Li₂Cd₃S₄ (P4̄2m, tetragonal) by ML-HSE06 hybrid DFT => predicted band gap 2.7 eV
Ba₄ScZn₂As₅ (P222₁, orthorhombic) by ML-HSE06 hybrid DFT => predicted band gap 1.2 eV
La3Ga3TeO12 (R-3) by ML-GW (G0W0 from r2SCAN) => predicted band gap 5.3 eV
Li3Ca2PaV2Se9 (R3) by ML-HSE06 hybrid DFT => predicted band gap 1.6 eV
Zn₂La₂O₅ (P1̄, triclinic) by ML-GW (G0W0 from r2SCAN) => predicted band gap 4.5 eV
Nb₂AlTe₄ (C2/m, monoclinic) by ML-HSE06 hybrid DFT => predicted band gap 0.0 eV
LiNiBr₄ (P2₁/c, monoclinic) by ML-HSE06 hybrid DFT => predicted band gap 0.6 eV
Y₂TcAg₈Os (I4₁/a, tetragonal) by ML-HSE06 hybrid DFT => predicted band gap 0.0 eV